# Properties predicted by machine learning for possibly hypothetical materials (not simulated directly)

At the ML-r²SCAN level, the (130) surface of CaAl2TeO6 (C2/c) shows an ionization potential of 6.0 eV.

At the ML-r²SCAN level, a dilute Mn solute in Mo (Im-3m) shows a heat of solution from its element of 0.2 eV.

At the ML-HSE06 level, a (11̄0)-oriented triclinic C₉H₁₄O₄S surface (P1̄) (from the bulk band edges) shows an ionization potential of 6.4 eV.

According to ML-r²SCAN, Pb8PtO8 (P-4m2) has a shear modulus of 15 GPa.